compound, symmetry, functional, bulk modulus K [GPa]
C8H8N2Cl, P1, ML-r2SCAN+rVV10, 12.4
Li4N2O15Os4, "R32, rhombohedral", ML-DFT-r2SCAN, 44.1
Cu15Pt4, "P-1, triclinic", ML-DFT-PBEsol, 193
BaI6U2, "P4/mmm, tetragonal", ML-r2SCAN+U, 19.4
Er5S7Se7Y5, "P4mm, tetragonal", ML-DFT-r2SCAN, 76
As5Ge6Se10Sn9, "I4/mmm, tetragonal", ML-r2SCAN+rVV10, 58
Cu2HfPd4Sn, "Amm2, orthorhombic", ML-DFT-r2SCAN, 166
P2Zr, "I41/amd, tetragonal", ML-r2SCAN+rVV10, 130
Eu2O9W2, "P21/c, monoclinic", ML-r2SCAN+U, 119
Ca4S5Sb4Se5, "P1, triclinic", ML-r2SCAN+rVV10, 33.4
BeV2O6, P-1, ML-r2SCAN+U, 34.4
BaO12P4Tl2, "I-4, tetragonal", ML-DFT-r2SCAN, 31.1